Estimates for ideal, clean interfaces

With estimated r2SCAN+rVV10, we obtain for a Ni3Sn4 (20-1)/Pb (100) stack an interfacial work of separation of 1.56 J m-2.
With estimated r2SCAN+rVV10, we obtain for a NbSi2 (0001)/Nb3Au (111) stack an interfacial work of separation of 3.73 J m-2.
Calculations on P63/mmc Dy(10-10) on P63/mmc NiSb(0001) with estimated r2SCAN+rVV10 yield an interfacial work of separation of 3.43 J m-2.
Calculations on Pm-3n W(110) on P-6m2 WN(10-10) with estimated r2SCAN+rVV10 yield an interfacial work of separation of 3.73 J m-2.
With estimated r2SCAN+rVV10, we obtain for a NiMnSb (110)/TiSi2 (010) (Fddd) stack an interfacial work of separation of 2.39 J m-2.
Calculations on a PtSi (100)/Ba3P4 (010) stack with estimated r2SCAN+rVV10 (remark: this method failed a lab check: work of separation) yield an interfacial work of separation of 1.52 J m-2.
With estimated r2SCAN+rVV10, we obtain for a Cu2O (111)/BaHCl (001) stack an interfacial work of separation of 0.71 J m-2.
Calculations on a LuRh2 (100)/Nb3Au (111) stack with estimated r2SCAN+rVV10 yield an interfacial work of separation of 4.52 J m-2.
Calculations on a ZrPtGe (100)/NbGa3 (101) stack with estimated r2SCAN+rVV10 yield an interfacial work of separation of 3.62 J m-2.
Calculations on Co(0001) on ScN(001) (rock salt structure) with estimated r2SCAN+rVV10 (remark: this method failed its lab check) yield an interfacial work of separation of 1.94 J m-2.
Calculations on Fm-3m LaSe(100) on Cmcm ZrGe2(010) with estimated r2SCAN+rVV10 yield an interfacial work of separation of 2.15 J m-2.
Calculations on a Bi4Se3 (0001)/Ir4Si5 (10-1) stack with estimated r2SCAN+rVV10 yield an interfacial work of separation of 1.08 J m-2.